{"compound": "MoBe2RbF8", "space_group": "R-3, #148", "method": "ML-HSE", "electronic polarizability α_e [Å³ per formula unit]": 10.4}
{"compound": "Ga2BeCaO5", "space_group": "C2/m, #12", "method": "ML-r²SCAN", "total magnetic moment per atom [μB/atom]": 0.000}
{"compound": "GdCo2B2C", "space_group": "I4/mmm", "method": "ML-r²SCAN", "interband ε_2 at 0.75 eV": 31.9}
{"compound": "ScMgCu3Te4", "space_group": "P-43m, #215", "system": "evaluated at temperature T = 300 K", "method": "ML-r²SCAN", "median mean free path of heat carriers [nm]": 90}
{"compound": "CaSc2TiO6", "space_group": "R3", "system": "La on Ca's site", "method": "ML-DD-RSH-CAM", "remark": "further charges may be stable", "(0/+) thermodynamic transition level below the conduction band edge [eV]": 1.38}
{"compound": "WOsCo18V2Mn2", "space_group": "P3m1, #156", "method": "ML-r²SCAN", "elastic constant C11 [GPa]": 340}
{"compound": "AuPt3Ag2YSr3", "space_group": "P4/mbm, #127", "method": "ML-r²SCAN", "interband ε_2 at 0.75 eV": 27.4}
{"compound": "GaAl7N8", "space_group": "Cm, #8", "system": "neutral N vacancy, N-rich growth conditions", "method": "ML-r²SCAN", "total magnetic moment change ΔM [Bohr magnetons]": 1.00}
{"compound": "AgRuF7", "space_group": "P21/c", "method": "ML-r²SCAN+rVV10", "effective hole mass for density of states calculations [m_e]": 8.5}
{"compound": "NiCaGe", "space_group": "Pnma", "method": "ML-r²SCAN", "ε_1 at 633 nm": -1.8}
{"compound": "LaGaSn3", "space_group": "I4mm", "method": "ML-r²SCAN", "E_coh [eV per atom]": 3.63}
{"compound": "TaU4Zr5P9", "space_group": "P4/mmm, #123", "method": "ML-r²SCAN", "Young's modulus E [GPa]": 173}
{"compound": "Rh6Ni3CoV2Mn2", "space_group": "Cmcm, #63", "method": "ML-r²SCAN", "estimated band-gap energy (incl. SOC) [eV]": 0.00}
{"compound": "Hf2La2O5Se2", "space_group": "I4/mmm, #139", "method": "ML-r²SCAN shifted to the HSE06 gap", "ordinary refractive index at 589 nm": 2.35}
{"compound": "Al3AuAgNiZr3", "space_group": "P-6, #174", "method": "ML-r²SCAN", "lowest plasmon frequency [eV]": 15.0}
{"compound": "HgNb2O6", "space_group": "C2/m", "method": "ML-r²SCAN+rVV10", "Young's modulus E [GPa]": 106}
{"compound": "Au7Pt7Pd4Sr6", "space_group": "P-3m1, #164", "method": "ML-r²SCAN", "electronic DOS at the Fermi energy [per eV per atom]": 0.343}
{"compound": "ZnPt4Pd", "space_group": "C2/m, #12", "method": "ML-r²SCAN", "E_coh [eV per atom]": 4.95}
{"compound": "W2LuRbO8", "space_group": "C2/c, #15", "method": "ML-r²SCAN", "negative ratio of transverse to axial strain": 0.304}
{"compound": "Rh3Pd4Cu2Zn6Mg3", "space_group": "P-62m, #189", "method": "ML-r²SCAN", "intensity reflection coefficient at 450 nm [%]": 52.5}
{"compound": "Fe3CoGe2", "space_group": "P4/nmm", "method": "ML-r²SCAN", "total magnetic moment per atom [μB/atom]": 1.458}
{"compound": "PbRb2O4", "space_group": "Fd-3m, #227", "method": "ML-r²SCAN + spin-orbit coupling", "spin-splitting coefficient α for conduction electrons [eV Å]": 0.0000}
{"compound": "In12TeS11F", "space_group": "P1, #1", "method": "ML-r²SCAN+rVV10", "highest longitudinal-optic mode frequency at the Brillouin zone centre [cm^-1]": 354}
{"compound": "Rh12RuSc2Zr4Mg", "space_group": "Pc, #7", "method": "ML-r²SCAN", "longitudinal wave velocity [km s⁻¹]": 5.53}
{"compound": "IrRh3Ba2", "space_group": "R-3m, #166", "method": "ML-r²SCAN", "d ln M/d ln V": 5.97}
{"compound": "Ga4YGe", "space_group": "P6/mmm, #191", "method": "ML-r²SCAN", "interband ε_2 at 1.5 eV": 48.9}
{"compound": "AlN (000-1) covered by RhO2", "method": "ML-r²SCAN with HSE06 band edges", "remark": "this method failed a lab check", "E_F − E_v at the interface [eV]": 1.42}
{"compound": "Zr2Rh4Mg2Si", "space_group": "I4/mmm", "method": "ML-r²SCAN", "unscreened free-electron (Drude) plasma energy [eV]": 3.78}
{"compound": "GaBa2SbO6", "space_group": "P21, #4", "method": "ML-r²SCAN", "mean sound speed [km s⁻¹]": 3.53}
{"compound": "Pd5Sr2Ge", "space_group": "Cm, #8", "method": "ML-r²SCAN", "−ε_1/ε_2 at 633 nm": 0.08}
{"compound": "In6Ga3Si2Bi4", "space_group": "P-1, #2", "method": "ML-r²SCAN+rVV10", "−ε_1/ε_2 at 633 nm": 0.72}
{"compound": "scheelite CaWO4 (101) grown on orthorhombic La3TaO7 (110)", "method": "ML-r²SCAN+rVV10 with HSE06 band edges", "conduction band offset of CaWO4 with respect to La3TaO7 [eV]": -0.46}